All values below are estimates from a machine-learned model of what the named method would give, not calculations or measurements. Some random noise has been added.

Next is the Ba_Si-H_i complex in zinc-blende SiGe (an ordered alloy), where estimated HSE06 puts the binding energy (positive if they attract) (between neutral defects) at 2.1 eV.
Estimated HSE06 binding energy (energy cost of separating the pair) for neutral defects for a Re substitutional on Si adjacent to an interstitial Mn atom in zincblende Si₀.₅Ge₀.₅ (F4̄3m, no. 216, an ordered alloy): 1.99 eV.
The entry for the Ag_{Ge}–Se_{Ge} pair in zinc-blende Si₀.₅Ge₀.₅ (alloy with ordered site occupancy) records the estimated HSE06 binding energy for neutral pair from neutral constituents (positive if bound) as 1.1 eV.
Result for an interstitial Zn atom neighboring Ru replacing Si (Zn_i–Ru_Si) in zincblende Si0.5Ge0.5 (long-range-ordered alloy), estimated HSE06 level, complex binding energy for neutral pair from neutral constituents (energy released on pairing): about 1.80 eV.
In the case of a substitutional Mn atom adjacent to a Nb interstitial defect in diamond-cubic germanium (Fd-3m, No. 227), the pairing energy (positive means attraction) for neutral defects from estimated HSE06 is 2.80 eV.
For a single BeV defect in diamond cubic Si with O at an interstitial site attached (remark: all defects neutral), the interstitial-to-cluster binding energy expected from estimated HSE06 is 2.6 eV.
The predicted binding energy (neutral pair from neutral constituents, isolated defects minus complex) for the beryllium–palladium complex (BeGe–PdGe) in zinc blende SiGe (#216, ordered arrangement of the alloy atoms), using estimated HSE06, is 0.5 eV.
Estimated HSE06 predicts the pair binding energy (neutral pair from neutral constituents, > 0 is attractive) for a vanadium substitutional neighboring the B interstitial in Si to be about 2.0 eV.
If you need the interstitial detachment energy (cost of moving the added interstitial far from the cluster, all species neutral) for an interstitial Hf atom added to the Te3V cluster in Si-I, estimated HSE06 gives about 1.4 eV.
